formula & space group & case & functional & remark & result \\
\hline
Y$_{4}$Sb$_{3}$Te$_{5}$RhSe & Imm2 & (011) facet & ML-RPBE & - & RPBE adsorption energy of H -0.05 eV \\
LuNb$_{6}$AlO$_{18}$ & Cc & point defect Y$_{Al}$ & ML-HSE06 & further charges may be stable & (+1/0) thermodynamic transition level above the valence band edge 0.98 eV \\
Hf$_{2}$RhIr & Cmcm & - & ML-r²SCAN & - & predicted energy band gap 0.00 eV \\
junction between In$_{0.5625}$Al$_{0.4375}$As$_{0.4375}$P$_{0.5625}$ and In$_{0.6875}$Ga$_{0.3125}$P, pseudomorphic on GaAs(001) & - & - & ML-HSE06+SOC & this method failed a lab check & CBO (In$_{0.6875}$Ga$_{0.3125}$P relative to In$_{0.5625}$Al$_{0.4375}$As$_{0.4375}$P$_{0.5625}$) -0.28 eV \\
GaNbSi$_{22}$O$_{48}$ & P1 & - & ML-r²SCAN & - & ε$_{∞}$ (r2SCAN) 2.30 \\
a-AlScYO$_{x}$ (Al:Sc:Y = 90:8:2) & - & - & ML-r²SCAN & a learned potential made the glass & predicted energy gap including band tails 4.18 eV \\
R3m BaTiO$_{3}$(11-20) on top of I-42d CuGaS$_{2}$(110) & - & - & ML-r2SCAN+rVV10 with HSE06 band edges & - & VBO (BaTiO$_{3}$ relative to CuGaS$_{2}$) -2.77 eV \\
ordered Hg$_{0.2}$Zn$_{0.8}$Te & R3m & - & ML-r2SCAN+rVV10 & without LO-TO splitting & highest phonon wavenumber at q = 0 (without LO–TO splitting) 203 cm^-1 \\
RbTlO$_{2}$ & I-42d & - & ML-r2SCAN+rVV10 & - & predicted energy band gap 1.02 eV \\
AgSbO$_{3}$ & Cm & (010) facet, from the bulk band edges & ML-HSE06 & - & VBM depth below vacuum 7.26 eV \\
CaMgZr$_{2}$O$_{6}$ & Cc & point defect Nb$_{Zr}$ & ML-r2SCAN with HSE06 band edges & further charges may be stable & (0/−1) thermodynamic transition level above the valence band edge 4.92 eV \\
Tm3Bi2RhO9 & Pnma & - & ML-r²SCAN & - & hole effective mass m$_{p}$* 3.4 mₑ \\